# Predictions of a model fitted to DFT for known or invented materials

SiO₂–SrO–TiO₂–Y₂O₃ glass (52 mol% SiO₂, 24.5 mol% SrO, 21.4 mol% TiO₂, 2 mol% Y₂O₃) by an ML model of a learned potential => density 3.3 g/cm^3
BaTiO₃/BaₓCa₁₋ₓTiO₃ (x = 0.5) heterojunction, coherently strained to (001)-oriented YAlO₃ by an ML model of a dielectric-dependent hybrid + spin-orbit coupling (remark: this method failed a lab check) => valence-band offset (BaTiO₃ minus Ba₀.₅Ca₀.₅TiO₃) 0.2 eV
GaS monolayer on a VS₂ electrode by ML-r2SCAN+rVV10 with HSE06 band edges (remark: this method failed a lab check) => Schottky barrier Φn 2.0 eV
Ca₂₃CrZr₄O₃₂ (space group P1, #1) by ML-r2SCAN => E_f -3.2 eV/atom
In₃Sn₄Bi (space group Pmn2₁, #31), (100) face by ML-r2SCAN => workfunction 4.1 eV
LaNi₂In₂ (space group I4/mmm, #139), (Ni_In + In_Ni) defect complex, charge: 0 by ML-r2SCAN => site-exchange energy for two neighboring atoms 1.0 eV
Mn₄CoGeBiPd (space group P-4m2, #115) by ML-r2SCAN => predicted band gap 0.0 eV
MgₓZn₁₋ₓO (x = 0.125)/CdₓZn₁₋ₓO (x = 0.1875) heterojunction, coherently strained to (0001)-oriented In₀.₃₁₂₅Ga₀.₆₈₇₅N by ML-HSE06 + spin-orbit coupling (remark: this method failed a lab check) => valence-band offset (Mg₀.₁₂₅Zn₀.₈₇₅O minus Cd₀.₁₈₇₅Zn₀.₈₁₂₅O) -0.2 eV
Na₂NbF₇ (space group R3m, #160), diffusion of interstitial fluorine, ion charge: 2, path: the easiest by ML-r2SCAN on a learned potential's paths => migration energy ΔEm 0.3 eV
Pbcn Mo2C(010) on Pm-3m BaSnO3(110) by ML-r2SCAN+rVV10 (remark: this method failed a lab check) => work of separation per unit area 2.8 J/m^2
Sr₂Mn₆TePt₃O₂₀ (space group P3₂21, #154) by ML-r2SCAN => me* 5 m₀
amorphous Hf41Ta36Nb23 oxide by ML-r2SCAN+rVV10 (remark: a learned potential made the glass) => density 7.4 g/cm^3
CuAlS₂ (space group I-42d, #122), Na_Al by an ML model of the study of a defect (r2SCAN+rVV10, against HSE06's band edges) (remark: further charges may be stable) => defect formation energy E_f (EF at midgap, most favorable chemical potentials) 0.9 eV
AgZn2 (space group Pm-3m) by ML-r2SCAN => plasma energy 9.1 eV
SnS₂(0001) [P-3m1]/BaAl₂Te₄(100) [P4/nbm] heterostructure by ML-r2SCAN+rVV10 with HSE06 band edges => valence-band offset (SnS₂ minus BaAl₂Te₄) -1.5 eV
Ag₂F(10-10) [P-3m1] contact to La₂O₃(0001) [P-3m1], lattice match 3 by ML-r2SCAN+rVV10 with HSE06 band edges (remark: this method failed a lab check) => Schottky barrier Φn 3.4 eV